Wherever a method is named below, the value is a machine-learned estimate of what it would give, not a calculation or measurement. Some random noise has been added.

Estimated interfacial work of separation for In(101) on corundum-type Al2O3(0001) with B at 8.9 atoms per nm² where the two meet (remark: this method failed a lab check: a work of adhesion's change between two substrates) (estimated r2SCAN+rVV10): 1.19 J/m².
The table lists the estimated r2SCAN interfacial work of separation for NiAl(110) on Hf-ended orthorhombic perovskite-type SrHfO3(101) with C impurities at 9.0e14 cm⁻² between them (remark: not checked against measurements) as 1.05 J/m².
With the estimated r2SCAN functional, the work of separation (relaxed separated slabs minus the joined interface, per unit area, with the impurity on its preferred side) for the Cu(111)-on-HfSiO4(100) (zircon structure) interface carrying Al at a coverage of 3/4 ML (remark: not checked against measurements) works out to about 0.79 J/m².
In the estimated r2SCAN+rVV10 description of the Ba(110)/Sc2O3(110) (bixbyite structure) boundary decorated with 1.3e15 F atoms per square centimetre (remark: this method failed a lab check: a work of adhesion's change between two substrates), the work of adhesion (energy per area to part the interface into relaxed surfaces, leaving the impurity where the energy is lower) is 1.4 J/m2.
The relaxed adhesion energy (work per area to split the interface, minimized over which surface keeps the impurity) obtained with estimated r2SCAN for a film of Sb(0001) on NiSi(011) (MnP structure) with 1.0e15 S atoms per square centimetre at the interface (remark: not checked against measurements) is 0.3 J/m².
Note on the CuAu(101)/Ta2Si(112) (CuAl2 structure) interface with 11.4 Cl atoms per square nanometre (remark: this method has passed no lab check, and failed one on pairs that react): work of separation (relaxed separated slabs minus the joined interface, per unit area, with the impurity on its preferred side) with estimated r2SCAN+rVV10 is 0.7 J/m2.
